Estimated by a model fitted to DFT

HfO2 in Pca21, ruthenium migration by the interstitial mechanism, polar orthorhombic, charge 0; ML-predicted r2SCAN; migration barrier: 1.8 eV
cubic Y2O3, Mg occupying one Y site in the first coordination shell of the Li_Y substitutional defect; ML-HSE06 (remark: shallow levels aren't counted); -1/-2 level below the conduction band minimum: 3.84 eV
wurtzite AlN, interstitial Sb atoms in the +1 charge state; ML-r2SCAN; kinetic barrier to long-range diffusion: 1.52 eV
bromellite (BeO), Sr_Be-W_Be pair; ML-estimated HSE06; energy released by the reaction Sr_Be(0) + W_Be(-1) → Sr_Be–W_Be(-1): 0.57 eV
cuprite Cu2O, nearest-neighbor pair of Si substituting for Cu and Na on the Cu site; ML-predicted HSE06 (remark: shallow levels aren't counted); +1/0 ionization level above the VBM: 1.54 eV
corundum (Al2O3), interstitial Fe atom directly beside K at an interstitial site; ML-estimated HSE06 (remark: shallow levels aren't counted); thermodynamic charge transition level (+3/+2) from the valence band: 2.78 eV
3C-SiC in F-43m, boron at a silicon site next to substitutional gallium on the silicon sublattice; ML-HSE06 (remark: shallow levels aren't counted); transition level below conduction band (0/-1): 1.68 eV
sinoite (Si2N2O), complex of chlorine replacing a nitrogen atom and a Fe_i interstitial; estimated HSE06; fixed-charge binding energy (q = +2): 0.35 eV